# Estimates from a network trained on simulations (not calculations)

At the ML-DFT-r2SCAN level, an ordered Ba0.6Ca0.4(110) slab in Cmcm shows a surface energy of 0.35 J m-2.
According to ML-DFT-r2SCAN, IrNb2Nd3Pt3 in Pmma has a room-temperature resistivity of 73 uOhm cm.
According to an ML model of a learned potential, amorphous Ti58Ge42 oxynitride with 35% N has a ρ_mass of 4.29 g/cm³.
At the ML-DFT-HSE06 level, O6OsScSr2 in Immm shows an electronic dielectric constant of 4.92.
According to ML-DFT-r2SCAN, Hf5O19W3 in P-1 has a conduction-band effective mass of 3.6 mₑ.
According to ML-r²SCAN+rVV10, the VTe2/single-layer WSSe (S side down) contact has a rigid work of separation of 0.29 J m-2.
According to ML-DFT-r2SCAN, CdHfS3 in Pnma (absolute temperature 300 K) has a κ_lat without phonon-isotope scattering of 2.14 W m-1 K-1.
At the ML-DFT-HSE06 level, O on N's site in Si3O3N2 in Cm (remark: further charges may be stable) shows a (+1/0) charge transition level above the VBM of 4.87 eV.
At the ML-DFT-HSE06 level, Bi8Ge7IrO28 in P1 shows a predicted bandgap energy of 2.18 eV.
At the ML-r²SCAN+rVV10 level, the (01-15) surface of NaLiGe2Cl6 in R3 shows a VBM depth below vacuum of 6.63 eV.
At the ML-r²SCAN+rVV10 level, LaTe (100) on top of Ba2SnO4 (001) (remark: this method failed a lab check) shows a work of separation W_sep of 0.64 J m-2.
According to ML-r²SCAN+rVV10, glassy HfO2–Al2O3–ZnO (64.6 mol% HfO2, 26.6 mol% Al2O3, 8.9 mol% ZnO) (remark: a learned potential made the glass) has a mass density ρ_m of 7.10 g/cm³.
According to ML-r²SCAN+rVV10 with HSE06 band edges, V(110) on Li2O(111) (antifluorite structure) has an n-type SBH of 3.84 eV.
At the ML-r²SCAN+rVV10 level, a Ba (110) coating on Nb-ended NbB2 (0001) (remark: this method failed a lab check) shows a work of separation W_sep of 1.98 J m-2.
At the ML-HSE06 + spin-orbit coupling level, the interface of ZnSe with Si1−xGex (x = 0.875) on GaAs(001) (remark: this method failed a lab check) shows an E_c(Si0.125Ge0.875) - E_c(ZnSe) of -0.03 eV.
At the ML-DD-r²SCANH with spin-orbit coupling level, K2NaFeSe3 in P21 shows a predicted bandgap energy of 2.97 eV.
At the ML-DFT-r2SCAN level, the (01-15) surface of FeNi2Cu2 in R-3m shows an electron work function of 4.85 eV.
According to ML-HSE06 + spin-orbit coupling, In0.9375Al0.0625As/InP on GaSb(110) (remark: this method failed a lab check) has an E_v(In0.9375Al0.0625As) - E_v(InP) of 0.25 eV.
At the ML-DFT-r2SCAN level, the (201) surface of Zr13Co3 in P4/mmm shows a surface energy of 1.77 J m-2.
At the ML-r²SCAN+rVV10 level, HgO8W2Y in P-1 shows a predicted bandgap energy of 2.82 eV.
According to ML-r²SCAN+rVV10, TbZn (100) on top of ScTaO4 (010) (remark: this method failed a lab check) has a work of separation W_sep of 1.94 J m-2.
According to ML-r²SCAN+rVV10 with HSE06 band edges, a Sn (100) coating on CaO (001) has an n-type SBH of 2.56 eV.
At the ML-r²SCAN+D3 level, glassy Sn41Se59 (at.%) (remark: a learned potential made the glass) shows a predicted E_gap (excl. tail states) of 1.42 eV.
At the ML-r²SCAN+rVV10 level, monolayer PtS2 on Au(110) shows a rigid work of separation of 0.92 J m-2.
According to ML-r²SCAN with HSE06 band edges, a P-on-Ga antisite (P_Ga) in ordered Ga0.875In0.125P in F-43m (remark: further charges may be stable) has a (+1/0) charge transition level above the VBM of 1.19 eV.
At the ML-r²SCAN+rVV10 with HSE06 band edges level, Mg on Na's site in Cs2NaErCl6 in Fm-3m (in the growth that favours it most) (remark: further charges may be stable) shows a formation energy (E_F = E_g/2) of -1.25 eV.
At the ML-DFT-r2SCAN level, Th3ReC4 in Pmmm shows a room-temperature resistivity of 48 uOhm cm.
At the ML-DFT-r2SCAN level, a Fe3Si5Y2(010) slab in Ibam shows a surface energy of 1.55 J m-2.
According to ML-DFT-r2SCAN, Bi2O5P in C2/c has an effective hole mass of 1.64 mₑ.
According to ML-DFT-PBEsol, N10Ti2W7 in P4/mmm has an E_form of -0.76 eV/atom.
At the ML-DFT-r2SCAN level, an OPbSc3(100) slab in Cmcm shows an electron work function of 2.94 eV.
According to ML-DFT-r2SCAN, a SiZr gate electrode on HfO2 (remark: a learned potential made the glass; this method failed a lab check) has an effective metal work function of 3.61 eV.